# Estimates from a network trained on simulations for real and hypothetical materials (not calculations)

crystal & space group & case & theory & defect formation energy [eV] \\
\hline
monoclinic N2TiY2 & P21/m & V_N[0] center, N-rich conditions & ML-r2SCAN & 4.5 \\
MnScHf3N5 & Cm & neutral N vacancy, N-rich & ML-r2SCAN & 3.3 \\
Zr3Au4Ga2 & C2/m & neutral Ga vacancy, Ga-rich & ML-r2SCAN & 1.9 \\
V2Ge2As & P63/mmc & neutral Ge vacancy, Ge-rich & ML-r2SCAN & 1.3 \\